crystal; space group; theory; remark; result
melt-quenched amorphous (TiO2)0.37(HfO2)0.24(MgO)0.2(ZrO2)0.19; -; ML-r2SCAN with HSE06's shift; "a learned potential made the glass; this method failed a lab check"; estimated Tauc gap energy ET 4.4 eV
Zn2TiZr4N8; P3, trigonal; ML-r2SCAN+rVV10, quasi-harmonic to first order; -; direction-averaged linear expansion coefficient αL(300 K) computed with the r2SCAN functional 8 ×10⁻⁶ K⁻¹